Estimated by a model fitted to DFT

Task: estimate the ML-HSE06 result for B on Si's site next to interstitial Cu in α-quartz SiO2 (P3221).
Answer: E_bind (neutral pair from neutral constituents, energy cost of separating the pair) 6.24 eV

Task: estimate the surrogate HSE06 result for F on As's site next to a vacancy of As in zinc-blende GaAs (F-43m).
Answer: E_bind (F(As)⁺² + Va(As)⁺¹ → (F(As)–Va(As))⁺³, energy cost of separating the pair) 0.13 eV

Q: What does estimated HSE06 give for Au on Si's site next to Si on C's site in 4H-SiC (P63mc)?
A: The E_bind (Au(Si)⁻² + Si(C)⁰ → (Au(Si)–Si(C))⁻², energy cost of separating the pair) is 0.96 eV.

Q: What does estimated HSE06 give for O on N's site next to interstitial Cl in h-BN (P63/mmc)?
A: The E_bind (O(N)⁺¹ + Cl(i)⁻¹ → (O(N)–Cl(i))⁰, energy cost of separating the pair) is 2.78 eV.

Task: estimate the ML-predicted HSE06 result for a vacant N site neighboring the Co interstitial in hexagonal gallium mononitride (remark: shallow levels aren't counted).
Answer: (+1/0) CTL above the VBM 2.63 eV

Q: What does ML-estimated HSE06 give for a Cu-for-Al substitution neighboring a Nb-for-Al substitution in theta-aluminium oxide?
A: The E_bind (Cu(Al)⁻² + Nb(Al)⁰ → (Cu(Al)–Nb(Al))⁻², energy cost of separating the pair) is 0.3 eV.

Q: What does ML-r2SCAN give for Be(i) diffusion in zinc-blende boron monoarsenide (F-43m) (doubly positive)?
A: The migration barrier is 1.14 eV.

Q: What does ML-HSE06 give for a Ti-for-Hf substitution neighboring the H interstitial in monoclinic hafnium dioxide (remark: shallow levels aren't counted)?
A: The (+1/0) CTL above the VBM is 3.36 eV.

Task: estimate the ML-estimated HSE06 result for a Cd-for-La substitution neighboring a N-for-O substitution in hexagonal lanthanum(III) oxide.
Answer: E_bind (neutral pair from neutral constituents, energy cost of separating the pair) 1.78 eV

Q: What does ML-estimated HSE06 give for a Zn-for-Mo substitution neighboring the Cr interstitial in 2H-molybdenum(IV) sulfide (remark: shallow levels aren't counted)?
A: The (0/-1) CTL below the CBM is 0.87 eV.

Q: What does ML-predicted HSE06 give for diffusion of O-site Se via O vacancies in rhombohedral lithium metatantalate (R3c) (doubly positive)?
A: The migration barrier is 2.29 eV.

Task: estimate the ML-estimated HSE06 result for an As-for-O substitution neighboring a Mo-for-In substitution in bixbyite indium sesquioxide.
Answer: E_bind (As(O)⁺⁵ + Mo(In)⁺³ → (As(O)–Mo(In))⁺⁸, energy cost of separating the pair) -3.62 eV

Task: estimate the ML-estimated HSE06 result for substitutional Mn neighboring substitutional Sr in diamond-cubic germanium (Fd-3m).
Answer: E_bind (Mn(Ge)⁰ + Sr(Ge)⁻¹ → (Mn(Ge)–Sr(Ge))⁻¹, energy cost of separating the pair) 0.97 eV

Q: What does ML-predicted HSE06 give for a Cu-for-Hf substitution neighboring a W-for-Hf substitution in hafnium zirconate (Pc) (modeled as an ordered alloy)?
A: The E_bind (Cu(Hf)⁻³ + W(Hf)⁻³ → (Cu(Hf)–W(Hf))⁻⁶, energy cost of separating the pair) is -0.8 eV.

Q: What does ML-HSE06 give for Y on In's site next to interstitial H in zinc-blende InP (F-43m) (remark: shallow levels aren't counted)?
A: The (+1/-1) CTL below the CBM is 0.04 eV.

Task: estimate the ML-predicted HSE06 result for B on Zr's site next to Si on O's site in monoclinic ZrO2 (P21/c) (remark: shallow levels aren't counted).
Answer: (+1/-1) CTL above the VBM 3.52 eV